Estimated by a model fitted to DFT

Crystal, System, Functional, Migration barrier [eV]
3C-CSi, "migration of the N_{Si}–V_{Si} pair, charge state -1", ML-predicted HSE06 hybrid DFT, 6.24
tetragonal O₂Zr, "interstitial palladium (Pdᵢ) diffusion, charge state +2", estimated r2SCAN meta-GGA, 2.21